Crystal  Method  Density ρ [g/cm³]
amorphous Si83Y12La5 oxide  an ML model of a learned potential  2.71
melt-quenched amorphous Si-Ti-O-N (cation ratio Si:Ti = 82:18, N/(N+O) = 0.19)  an ML model of a learned potential  2.57
melt-quenched amorphous Si-Al-La-O-N (cation ratio Si:Al:La = 70:22:8, N/(N+O) = 0.23)  an ML model of a learned potential  2.95
amorphous Al78In11Mg11 oxide  an ML model of a learned potential  3.21
melt-quenched amorphous SiAlSrOx (Si:Al:Sr = 67:24:9)  an ML model of a learned potential  2.52
amorphous Si81Sc19 oxide  an ML model of a learned potential  2.38
melt-quenched amorphous Ge–As–Sb–Te–Se (23 at.% Ge, 9 at.% As, 21 at.% Sb, 37 at.% Te and 10 at.% Se)  an ML model of a learned potential  5.49
melt-quenched amorphous Si–Sb–Te–Se (14 at.% Si, 5 at.% Sb, 61 at.% Te and 20 at.% Se)  an ML model of a learned potential  4.87
melt-quenched amorphous Si-Sc-Sr-O-N (cation ratio Si:Sc:Sr = 59:22:19, N/(N+O) = 0.2)  an ML model of a learned potential  3.21
melt-quenched amorphous Si–As–Se–S (16 at.% Si, 9 at.% As, 59 at.% Se and 16 at.% S)  an ML model of a learned potential  3.29
melt-quenched amorphous gallium aluminum oxide (Ga0.96Al0.04O1.5)  an ML model of a learned potential  4.23
amorphous Ge14Ga18Te68  an ML model of a learned potential  5.28